{"compound": "BiGa3Al2Sr3S12", "space_group": "P4/nbm, #125", "system": "T = 300 K", "method": "ML-r²SCAN+rVV10", "κL at 100 nm grain size [W/m-K]": 1.0}
{"compound": "AgCd2AlTe4", "space_group": "Cmmm", "method": "ML-r²SCAN+rVV10", "ρ [g/cm³]": 6.2}
{"compound": "GaAu3Zn12", "space_group": "P4/mmm, #123", "method": "ML-r²SCAN", "reflectance at 450 nm [%]": 79}
{"compound": "AgNiInF6", "space_group": "P-31c", "method": "ML-r²SCAN+U", "predicted volume deformation potential of the minimum direct band gap [eV]": 4.0}
{"compound": "MoHfC4", "space_group": "P6/mmm, #191", "method": "ML-r²SCAN", "unscreened plasma energy of the conduction electrons [eV]": 4.7}
{"compound": "PdGeAs4", "space_group": "P21/c, #14", "method": "ML-r²SCAN", "imaginary relative permittivity (2nk) at 633 nm": 30}
{"compound": "Rb2AgCrCl6", "space_group": "Fm-3m", "method": "ML-r²SCAN+U+rVV10 shifted to the HSE06 gap", "energy at which direct absorption first reaches 1 per micrometre [eV]": 3.3}
{"compound": "MgAgBaO3", "space_group": "Cmc21, #36", "method": "ML-r²SCAN", "magnetic moment per atom [μB per atom]": 0.00}
{"compound": "Co3NiLaB", "space_group": "P6/mmm, #191", "method": "ML-r²SCAN", "highest phonon frequency ω_max [1/cm]": 599}
{"compound": "Zn4Se3S", "space_group": "R3m", "method": "ML-r²SCAN", "highest longitudinal piezoelectric constant e [C m⁻²]": 0.0}
{"compound": "Mn9Sc2HfSi6", "space_group": "Pnma, #62", "method": "ML-r²SCAN", "magnetic moment per atom [μB per atom]": 0.00}
{"compound": "CaTi3(BO3)4", "space_group": "C2", "method": "ML-r²SCAN+U", "C66 [GPa]": 76}
{"compound": "PbK4I6", "space_group": "R-3c, #167", "method": "ML-r²SCAN+rVV10", "effective mass of electrons along the crystallographic c axis [m_0]": 1.4}
{"compound": "In3Zr2Sc4N3", "space_group": "C2/c, #15", "method": "ML-r²SCAN", "bulk resistivity × electron mean free path [×10⁻¹⁶ Ω m²]": 24}
{"compound": "Ge3As2P", "space_group": "C2/m, #12", "method": "ML-r²SCAN+rVV10", "magnetic moment per atom [μB per atom]": 0.00}
{"compound": "K3Sc2Zn3CoCu9", "space_group": "P-4m2", "method": "ML-r²SCAN", "maximum plasma frequency [eV]": 3.9}
{"compound": "Mo2NiO5", "space_group": "Cmcm, #63", "method": "ML-r²SCAN+U", "C12 [GPa]": 136}
{"compound": "Nb2Zr3Sb3", "space_group": "P63/mcm, #193", "method": "ML-r²SCAN", "g(EF) [per eV per atom]": 0.7}
{"compound": "CuH32C25N4O13", "space_group": "P-1", "method": "ML-r²SCAN+SOC", "spin-splitting coefficient αVB [eV Å]": 0.000}
{"compound": "ZrCl4", "space_group": "P2/c, #13", "method": "ML-r²SCAN+SOC", "VB spin splitting [meV]": 0.0}
{"compound": "SnN2Te2", "space_group": "C2/m", "method": "ML-r²SCAN+rVV10", "TD [K]": 153}
{"compound": "Ge8H12N6O3", "space_group": "P-1, #2", "method": "ML-r²SCAN+rVV10", "DOS effective mass m*_DOS (holes) [m_0]": 5}
{"compound": "Sr2GeMoO6(001) surface", "space_group": "P21/c, #14", "system": "from the bulk band edges", "method": "ML-HSE", "electron affinity χ [eV]": 1.7}
{"compound": "Bi4AlTe7", "space_group": "P-3m1", "method": "ML-r²SCAN+rVV10", "volume per atom [Å^3/atom]": 33}
{"compound": "Li4Ra3As4", "space_group": "Pmm2", "method": "ML-HSE", "linear birefringence": 0.09}
{"compound": "Ta32Sr7BaO88", "space_group": "P312, #149", "method": "ML-r²SCAN+SOC", "spin-splitting coefficient αCB [eV Å]": 0.114}
{"compound": "Al2ZnY3", "space_group": "P4/mmm, #123", "method": "ML-r²SCAN", "real part of the dielectric constant at a wavelength of 633 nm": 1}
{"compound": "Y2AlSi", "space_group": "P21/m", "method": "ML-r²SCAN", "interband ε2 at 1.5 eV": 13}
{"compound": "PdHg6Ga3Mn3Mg9", "space_group": "Cmm2, #35", "method": "ML-r²SCAN", "magnetic moment per atom [μB per atom]": 0.00}
{"compound": "Tl4Mn3F10", "space_group": "I4/mmm", "method": "ML-r²SCAN shifted to the HSE06 gap", "energy at which direct absorption first reaches 10 per micrometre [eV]": 5.2}
{"compound": "Fe8NH", "space_group": "Pmmm, #47", "method": "ML-r²SCAN", "C12 [GPa]": 134}
{"compound": "La2PuO6", "space_group": "Immm", "method": "ML-r²SCAN shifted to the HSE06 gap", "long-wavelength index of refraction": 2.4}